None of the values below was calculated or measured; each is a machine-learned estimate of what the named method would yield. Some random noise has been added.

The table lists the ML-r2SCAN+rVV10 relaxed separation energy per unit area for the Sn (100)/ZrO$_{2}$ (210) (polar orthorhombic hafnia structure) stack with Cl at 8.6 atoms per nm² between the layers (remark: this method failed a lab check: a work of adhesion's change between two substrates) as 0.77 J/m^2.
With ML-DFT (r2SCAN), the segregation energy per atom (most stable interface position minus a position inside the semiconductor) for one Au atom in an interstitial position at the interface of SrSi (relaxed from COD 1538529) on SiGe (110) (remark: an idealized interface) is -3.59 eV.
The ML-hybrid DFT (HSE06) data give the neutral-state binding energy for the nearest-neighbour configuration of one Li atom adsorbed on the sheet and substitutional Sb on the Se site in monolayer MoSe$_{2}$ as about 1.6 eV.
Using ML-DFT (r2SCAN), we find that the segregation energy (best interface site versus semiconductor bulk, negative values favour pile-up) for ErAs on Ge (110) with a single Mo interstitial at the interface (remark: an idealized interface) is -2.2 eV.
Density functional theory with ML-r2SCAN+rVV10 puts the relaxed separation energy per unit area for the Au (001)/NaCl (110) (rock salt structure) interface after the addition of 6.1e14 Al atoms per square centimetre (remark: this method failed a lab check: a work of adhesion's change between two substrates) at 0.8 J/m^2.
The entry for a vacancy decorated with three N and one Sn on adjacent substitutional sites in diamond-cubic germanium (No. 227) records the ML-hybrid DFT (HSE06) vacancy-dopant cluster binding energy (amount by which the neutral cluster lies below all its isolated neutral parts) as about 5.3 eV.
Q: What is the ML-DFT (r2SCAN) bulk-to-interface segregation energy for substitutional Bi on the Ge site where IrGe meets Ge (110) (remark: an idealized interface)? A: -1.7 eV.
